Estimated by a model fitted to DFT

formula	space group	system	method	binding energy (positive if they attract) (Nb_Hf(-1) + Ti_Hf(-2) → Nb_Hf–Ti_Hf(-3)) [eV]
monoclinic HfO2	P21/c	Nb on Hf's site next to Ti on Hf's site	ML-estimated DFT-HSE06	-0.35